Predictions of a model fitted to DFT for known or invented materials

ML-DFT-r2SCAN predicts that YTi4Mn4SbRu10 (P4/mmm) has an estimated energy band gap of 0.0 eV.

ML-HSE06 with spin–orbit coupling gives In0.5625Al0.4375As0.5Sb0.5/In0.1875Ga0.8125Sb on GaSb(001) (remark: this method failed a lab check) a valence band step from the second layer to the first layer of -0.5 eV.

ML-r2SCAN+rVV10 gives monolayer WSe2 on Pt3Sn(111) an unrelaxed work of separation W_sep of 0.8 J m⁻².

ML-DFT-r2SCAN gives intermetallic Y₁₀AlCd₈Ag (No. 67) a shear modulus of 31 GPa.

ML-r2SCAN+rVV10 gives a neutral v_Ag center in cesium silver selenide (Cs₃AgSe₂) (No. 167) (Ag-rich) a formation energy of 1.3 eV.

ML-DFT-r2SCAN gives CdPdF6 (P-3c1) (at 300 K) an isotope-pure lattice thermal conductivity (LTC) of 2.7 W/(m·K).

ML-r2SCAN+rVV10 gives Mg₂AlAsN₄ (No. 82) (temperature: 300) an isotope-pure κ_ph at T = 300 K, averaged over directions (BTE, r2SCAN) of 70 W/(m·K).

an ML model of a learned potential predicts that amorphous Sr48Al26Si26 oxide has a ρ of 3.6 g/cm³.